Machine-learning estimates, not calculations

estimated r2SCAN+rVV10 run on P63/mmc AuSn(10-11) on P4/nmm ThOTe(001) (remark: this method failed a lab check: work of separation) finished: work of separation = 0.65 J/m²
estimated r2SCAN+rVV10 run on Sr₂Ge (100)/MgCN₂ (011̄2) interface finished: work of separation = 0.69 J/m²
estimated r2SCAN+rVV10 run on Hf (0001) on top of La₂SiO₅ (1̄01) (X1 oxyorthosilicate structure) (remark: this method failed a lab check: a work of adhesion's change between two substrates) finished: work of separation = 1.58 J/m²
estimated r2SCAN+rVV10 run on I4/mmm Pt2Si(101) on Imm2 Cu2GeTe3(121) finished: work of separation = 1.35 J/m²
estimated r2SCAN+rVV10 run on Pa (110)/TaAs₂ (201̄) interface finished: work of separation = 3.48 J/m²
estimated r2SCAN+rVV10 run on P6/mmm YB2(10-10) on P-3m1 HfSe2(0001) (remark: this method failed a lab check: work of separation) finished: work of separation = 1.66 J/m²
estimated r2SCAN+rVV10 run on MoGe₂ (101)/MgTiO₃ (011̄2) interface (remark: this method failed a lab check: work of separation) finished: work of separation = 1.16 J/m²
estimated r2SCAN+rVV10 run on Sr₂SnS₄ (100)/Cs₂PtCl₆ (100) interface finished: work of separation = 0.32 J/m²
estimated r2SCAN+rVV10 run on Pt (110)/TlInTe₂ (110) interface (remark: this method failed a lab check: work of separation) finished: work of separation = 2.49 J/m²
estimated r2SCAN+rVV10 run on CaMg₂N₂ (0001)/KI (100) interface finished: work of separation = 0.27 J/m²
estimated r2SCAN+rVV10 run on Pm-3m TiRe(110) on Fd-3m MgCu2(111) finished: work of separation = 3.86 J/m²
estimated r2SCAN+rVV10 run on TaN (112̄0) (P6̄m2)/Si (111) interface (remark: this method failed a lab check: work of separation) finished: work of separation = 2.99 J/m²
estimated r2SCAN+rVV10 run on LaMg₃ (110)/Bi₂Ir₂O₇ (110) interface finished: work of separation = 4.16 J/m²
estimated r2SCAN+rVV10 run on Cu₃Al (001)/LaMg₃ (100) interface finished: work of separation = 2.18 J/m²
estimated r2SCAN+rVV10 run on Nb₂AlC (0001)/Pt (100) interface finished: work of separation = 6.56 J/m²
estimated r2SCAN+rVV10 run on Ce (111) on top of Ta-terminated Ta₂B (001) (CuAl2 structure) (remark: this method has passed no lab check, and failed one on pairs that react) finished: work of separation = 3.13 J/m²
estimated r2SCAN+rVV10 run on ScNiBi (100)/InP (110) interface finished: work of separation = 1.41 J/m²
estimated r2SCAN+rVV10 run on Ti₂GaC (0001)/CuAu₃ (110) interface finished: work of separation = 4 J/m²
estimated r2SCAN+rVV10 run on Fm-3m Rh(100) on Pnma Ni3B(001) finished: work of separation = 5.29 J/m²
estimated r2SCAN+rVV10 run on NbGa₃ (001)/NdCd (110) interface finished: work of separation = 2.36 J/m²
estimated r2SCAN+rVV10 run on Ag (111)/Nb₅Si₃ (100) interface finished: work of separation = 2.57 J/m²
estimated r2SCAN+rVV10 run on HfGe₂ (021)/BiGaO₃ (010) interface (remark: this method failed a lab check: work of separation) finished: work of separation = 0.39 J/m²
estimated r2SCAN+rVV10 run on Ta₅Ge₃ (101)/Cu (110) interface finished: work of separation = 3.23 J/m²
estimated r2SCAN+rVV10 run on P-6m2 MoC(11-20) on P21/m ZrSe3(001) (remark: this method failed a lab check: work of separation) finished: work of separation = 1.4 J/m²
estimated r2SCAN+rVV10 run on cubic C (111)/SrMg₂As₂ (0001) interface finished: work of separation = 1.94 J/m²
estimated r2SCAN+rVV10 run on C2/c MgGeO3(110) on I4/mmm Sm2O2Te(103) finished: work of separation = 1.1 J/m²
estimated r2SCAN+rVV10 run on PrB₆ (111)/Li (111) interface finished: work of separation = 1.56 J/m²
estimated r2SCAN+rVV10 run on Im-3m V(110) on P4/nmm LaCuOSe(100) (remark: this method failed a lab check: work of separation) finished: work of separation = 2.62 J/m²
estimated r2SCAN+rVV10 run on Re (101̄0)/SnO (001) interface (remark: this method failed a lab check: work of separation) finished: work of separation = 1.45 J/m²
estimated r2SCAN+rVV10 run on TiSi₂ (010) (Cmcm)/PdCu₃ (100) interface finished: work of separation = 4.28 J/m²
estimated r2SCAN+rVV10 run on Nb₃Se₄ (112̄0)/SrPd₅ (101̄0) interface finished: work of separation = 1.81 J/m²
estimated r2SCAN+rVV10 run on Nb₂GaC (0001)/Nd₂O₃ (0001) interface (remark: this method failed a lab check: work of separation) finished: work of separation = 1.81 J/m²